- Mg2 O7 Sb2 (P1̄, triclinic): ML-r²SCAN+U shear modulus 68 GPa
- Ag3 Ba4 Ir1 (Pm, monoclinic), (0 0 1) surface plane: ML-r2SCAN work function 2.13 eV
- largely disordered Y₃Ru/a-ZrO₂: ML-r2SCAN (remark: a learned potential made the glass; this method failed a lab check) effective work function 3.50 eV
- melt-quenched amorphous Ge₀.₆₆Al₀.₂₃Sc₀.₁₁O₁.₁₁₄N₀.₄₇₇: ML-r2SCAN (remark: a learned potential made the glass) estimated gap with tail states 2.88 eV
- As3 Ga1 O9 (Cc, monoclinic): ML-r2SCAN hole mass 6.4 m_e
- Co5 N18 Zr12 (P6̄2m, hexagonal): ML-PBEsol shear modulus 92 GPa
- amorphous Ge52Te48: ML-r²SCAN+D3 (remark: a learned potential made the glass) estimated gap without tail states 0.98 eV
- Ir(100) [Fm3̄m] on a Ba₂OTe(001) [P4/nmm] substrate: ML-r²SCAN+rVV10 with HSE06 band edges (remark: this method failed a lab check) electron barrier 0.29 eV
- Ag1 La1 O4 Ti1 (P4/nmm, tetragonal), (0 0 1) surface plane, from the bulk band edges: ML-HSE06 ionization potential 6.46 eV
- Hg3 In3 Mg1 P11 Sn1 (P1, triclinic): ML-HSE06 estimated band gap 1.22 eV
- film of HfGe on AlGaAs₂(001): ML-r²SCAN with HSE06 band edges (remark: this method failed a lab check) electron barrier 0.84 eV
- IrTaNbO7 (Cc), (100) surface: ML-r²SCAN+rVV10 work function 6.39 eV
- film of Ca₂N on F-terminated diamond(100): ML-r²SCAN with HSE06 band edges (remark: this method failed a lab check) electron barrier 0.57 eV
- a-Zn<sub>0.37</sub>Al<sub>0.34</sub>In<sub>0.29</sub>O<sub>1.315</sub>: ML-r2SCAN (remark: a learned potential made the glass) static dielectric constant 12.1
- amorphous Ga0.8Nd0.2O1.5 on GaN: ML-r²SCAN with hybrid band edges (remark: a learned potential made the glass; this method failed a lab check; 4f levels left out) electron barrier 0.71 eV
- amorphous Mg42Al32Hf17Ti9 oxide: ML-r2SCAN (remark: a learned potential made the glass) static dielectric constant 12.6
- Cu(111) on CaTiO3(001) (orthorhombic perovskite structure): ML-r²SCAN+rVV10 with HSE06 band edges electron barrier 0.26 eV
- Cd2BiSe2 (Immm): ML-r²SCAN+rVV10 plasma frequency 4.26 eV
- Pd3P on GaSb(110): ML-r2SCAN interface energy 0.20 J/m²
- Au2 Cr2 Pt1 (I4/mmm, tetragonal): ML-r2SCAN shear modulus 52 GPa
- F6 Ni2 Pd1 (P3̄1m, trigonal): ML-PBEsol+U static dielectric constant 5.68
- Fd-3m Si(100) on R-3m CsICl2(01-12): ML-r²SCAN+rVV10 (remark: this method failed a lab check) work of separation 1.35 J/m²
- Ga3 Ge3 Lu1 (P3̄m1, trigonal), (0001) surface plane: ML-r2SCAN surface energy 0.65 J/m2
- CeMnSi (Pnma): ML-PBEsol resistivity at 300 K 193 μΩ cm